A fitted model's guesses for known or invented materials

[ML-r2SCAN] Al2ScN3 in P-3m1, (10-12) surface, from the bulk band edges: ionization energy = 4.15 eV
[ML-r2SCAN] barium tellurite in P2_1/m, #11, (011) surface plane, from the bulk band edges: ionization energy = 5.39 eV
[ML-r2SCAN+U] NaMnAsO4 in P-1, #2, (001) surface plane, from the bulk band edges: ionization energy = 5.55 eV
[ML-HSE06] Cu2GeSiS4 in I-42m, #121, (102) surface plane, from the bulk band edges: ionization energy = 5.74 eV
[ML-HSE06] cadmium metaborate in P6_3, #173, (10-10) surface plane, from the bulk band edges: ionization energy = 8.23 eV
[ML-r2SCAN] Li2CdZnF6 in P2_1/m, #11, (10-1) surface plane, from the bulk band edges: ionization energy = 7.92 eV
[ML-r2SCAN+U] NiAlO2 in P21/m, (10-3) surface, from the bulk band edges: ionization energy = 4.46 eV
[ML-HSE06] RbTi2H2F11 in P-1, #2, (100) surface plane, from the bulk band edges: ionization energy = 11.26 eV
[ML-r2SCAN+U] SrLa2CoO6 in P-1, (100) surface, from the bulk band edges: ionization energy = 4.88 eV
[ML-HSE06] MnCr2SiSn2O12 in Pnma, #62, (100) surface plane, from the bulk band edges: ionization energy = 8.11 eV
[ML-HSE06] V2ZnCuSi2O8 in P3m1, #156, (10-12) surface plane, from the bulk band edges: ionization energy = 4.96 eV
[ML-r2SCAN] LiCdPO4 in Cmcm, #63, (010) surface plane, from the bulk band edges: ionization energy = 8.00 eV
[ML-HSE06] AgAuCl6 in C2/m, #12, (001) surface plane, from the bulk band edges: ionization energy = 7.67 eV
[ML-r2SCAN+rVV10] Rb3Ba2UTe6 in C2/m, #12, (011) surface plane, from the bulk band edges: ionization energy = 4.13 eV
[ML-r2SCAN+rVV10] ZnScInS4 in Imma, #74, (110) surface plane, from the bulk band edges: ionization energy = 6.31 eV
[ML-r2SCAN] Pd2As2O7 in C2/c, (001) surface, from the bulk band edges: ionization energy = 6.68 eV